Output of a DFT surrogate for known or invented materials.

We ran ML-r2SCAN meta-GGA on amorphous Ta80Ga11Mg9 oxide (remark: a learned potential made the glass) and found that its static relative permittivity ε_r is 16.9.
When amorphous La0.76Ta0.14Si0.1O1.69 is calculated with an ML model of a learned potential, the mass per unit volume is 6.09 g/cm^3.